# Estimates from a network trained on simulations for known or invented materials (not simulated directly)

Task: estimate the ML-r²SCANh result for Mg3Ga2O6 (R-3c).
Answer: predicted band gap Eg 4.72 eV